Surrogate-model predictions for real and hypothetical materials

| Crystal | Method | Mass density ρm [g/cm^3] |
|---|---|---|
| a-Si₀.₇₇Sc₀.₂₃O₁.₄₁₈N₀.₃₁₁ | an ML model of a learned potential | 2.67 |
| a-Te₁₃Si₁₃Se₆₄S₁₀ | an ML model of a learned potential | 3.80 |
| amorphous 71.8SiO₂–23.1Ta₂O₅–5.1La₂O₃ (mol%) | an ML model of a learned potential | 4.31 |
| amorphous Si84Y16 oxynitride with 32% N | an ML model of a learned potential | 3.02 |